Surrogate-model predictions

Interstitial aluminum diffusion in ZnTe (space group F-43m) (zinc-blende, charge 0) was studied in surrogate HSE06, where its kinetic barrier to long-range diffusion equals 0.84 eV.

Within ML-estimated r2SCAN, W migration by the interstitial mechanism in LaAlO3 (space group R-3c) (rhombohedral, charge +1) is found to have a migration barrier of 1.78 eV.

Within ML-r2SCAN, diffusing Re interstitials in charge state +4 in Ga2O3 (space group C2/m) (β-phase) is found to have an activation energy for migration of 1.73 eV.

Within ML-estimated r2SCAN, the +3 state of mobile interstitial N in fluorite CaF2 is found to have a hopping barrier for long-range diffusion of 0.92 eV.

Vanadium migration by the vacancy mechanism in TiC (space group Fm-3m) (rock-salt, on Ti's site, paired with a vacancy of Ti) was studied in ML-DFT-r2SCAN, where its migration barrier equals 4.67 eV.

Migration of interstitial As in ZnSe (space group F-43m) (zinc-blende, charge +2) was studied in estimated r2SCAN, where its migration barrier equals 0.79 eV.

Within ML-estimated r2SCAN, Sb migration by the interstitial mechanism in ZrSiO4 (space group I41/amd) (zircon-type, charge +3) is found to have a migration barrier of 1.5 eV.

Within surrogate r2SCAN, Cr migration by the interstitial mechanism in SiO2 (space group P3221) (α-quartz, charge +3) is found to have a migration energy of 0.48 eV.

Within ML-predicted r2SCAN, the +1 state of N_O + V_O complex in HfO2 (space group P21/c) (monoclinic) is found to have a migration barrier of 2.24 eV.

Interstitial boron diffusion in GeO2 (space group P42/mnm) (rutile, charge +1) was studied in ML-estimated HSE06, where its migration barrier equals 1.35 eV.

Vacancy-assisted K on C sites (with V_C), q = -3 in SiC (space group P63mc) (4H) was studied in ML-estimated r2SCAN, where its hopping barrier for long-range diffusion equals 4.12 eV.

Be(i) [0] in GaSb (space group F-43m) (zinc-blende) was studied in ML-r2SCAN, where its long-range migration barrier equals 0.7 eV.